# A fitted model's guesses for real and hypothetical materials (not first-principles results)

We ran ML-r²SCAN on amorphous Si35Hf34La31 oxynitride with 14% N (remark: a learned potential made the glass) and found that its total dielectric constant (electronic + ionic) is 16.0.

When amorphous La49Y28Al23 oxynitride with 48% N is calculated with ML-r²SCAN (remark: a learned potential made the glass), the total dielectric constant (electronic + ionic) is 23.7.

When glassy aluminum germanium yttrium oxide (Ge/(Al+Ge+Y) = 0.35, Y/(Al+Ge+Y) = 0.27) is calculated with ML-r²SCAN (remark: a learned potential made the glass), the total dielectric constant (electronic + ionic) is 11.1.

We ran ML-r²SCAN on amorphous Al85Ba9Hf6 oxide (remark: a learned potential made the glass) and found that its total dielectric constant (electronic + ionic) is 9.6.

When glassy Te-S-Sn-As (27 at.% S, 23 at.% Sn and 19 at.% As, balance Te) is calculated with ML-r²SCAN (remark: a learned potential made the glass), the total dielectric constant (electronic + ionic) is 26.0.

We ran ML-r²SCAN on glassy hafnium scandium oxide (Sc/(Hf+Sc) = 0.37) (remark: a learned potential made the glass) and found that its total dielectric constant (electronic + ionic) is 19.8.

We ran ML-r²SCAN on amorphous Ti64Ta31Hf5 oxide (remark: a learned potential made the glass) and found that its total dielectric constant (electronic + ionic) is 25.7.

When glassy Se-Ge-Sb-Te (16 at.% Ge, 5 at.% Sb and 5 at.% Te, balance Se) is calculated with ML-r²SCAN (remark: a learned potential made the glass), the total dielectric constant (electronic + ionic) is 10.3.

We ran ML-r²SCAN on amorphous Ti59Al30Sb11 oxide (remark: a learned potential made the glass) and found that its total dielectric constant (electronic + ionic) is 20.0.

We ran ML-r²SCAN on glassy aluminum hafnium tantalum oxide (Hf/(Al+Hf+Ta) = 0.32, Ta/(Al+Hf+Ta) = 0.25) (remark: a learned potential made the glass) and found that its total dielectric constant (electronic + ionic) is 14.4.

We ran ML-r²SCAN on glassy hafnium yttrium tin oxide (Y/(Hf+Y+Sn) = 0.35, Sn/(Hf+Y+Sn) = 0.22) (remark: a learned potential made the glass) and found that its total dielectric constant (electronic + ionic) is 18.0.

When glassy indium tin silicon oxide (Sn/(In+Sn+Si) = 0.36, Si/(In+Sn+Si) = 0.19) is calculated with ML-r²SCAN (remark: a learned potential made the glass), the total dielectric constant (electronic + ionic) is 13.2.

We ran ML-r²SCAN on glassy aluminum silicon strontium oxide (Si/(Al+Si+Sr) = 0.36, Sr/(Al+Si+Sr) = 0.16) (remark: a learned potential made the glass) and found that its total dielectric constant (electronic + ionic) is 7.16.

We ran ML-r²SCAN on glassy lanthanum bismuth tungsten tellurium oxide (Bi/(La+Bi+W+Te) = 0.34, W/(La+Bi+W+Te) = 0.18, Te/(La+Bi+W+Te) = 0.12) (remark: a learned potential made the glass) and found that its total dielectric constant (electronic + ionic) is 19.8.

When glassy silicon lanthanum magnesium oxide (La/(Si+La+Mg) = 0.35, Mg/(Si+La+Mg) = 0.19) is calculated with ML-r²SCAN (remark: a learned potential made the glass), the total dielectric constant (electronic + ionic) is 12.4.

When glassy Se-Ga-Sn-Mg (18 at.% Ga, 12 at.% Sn and 8 at.% Mg, balance Se) is calculated with ML-r²SCAN (remark: a learned potential made the glass), the total dielectric constant (electronic + ionic) is 15.1.

When glassy indium germanium oxide (Ge/(In+Ge) = 0.26) is calculated with ML-r²SCAN (remark: a learned potential made the glass), the total dielectric constant (electronic + ionic) is 14.3.

We ran ML-r²SCAN on glassy aluminum boron silicon titanium oxide (Al0.77B0.11Si0.07Ti0.05O1.56) (remark: a learned potential made the glass) and found that its total dielectric constant (electronic + ionic) is 8.1.

We ran ML-r²SCAN on glassy silicon zinc tin oxide (Zn/(Si+Zn+Sn) = 0.36, Sn/(Si+Zn+Sn) = 0.23) (remark: a learned potential made the glass) and found that its total dielectric constant (electronic + ionic) is 9.0.

When amorphous W46Ta32Zn22 oxide is calculated with ML-r²SCAN (remark: a learned potential made the glass), the total dielectric constant (electronic + ionic) is 12.9.

When glassy silicon aluminum phosphorus niobium oxide (Al/(Si+Al+P+Nb) = 0.2, P/(Si+Al+P+Nb) = 0.11, Nb/(Si+Al+P+Nb) = 0.05) is calculated with ML-r²SCAN (remark: a learned potential made the glass), the total dielectric constant (electronic + ionic) is 4.55.

We ran ML-r²SCAN on glassy niobium silicon lanthanum oxide (Si/(Nb+Si+La) = 0.29, La/(Nb+Si+La) = 0.04) (remark: a learned potential made the glass) and found that its total dielectric constant (electronic + ionic) is 14.7.

We ran ML-r²SCAN on glassy Te-Ge-S-Se (24 at.% Ge, 15 at.% S and 12 at.% Se, balance Te) (remark: a learned potential made the glass) and found that its total dielectric constant (electronic + ionic) is 17.1.

When amorphous Nb36S31Te33 is calculated with ML-r²SCAN (remark: a learned potential made the glass), the total dielectric constant (electronic + ionic) is 20.2.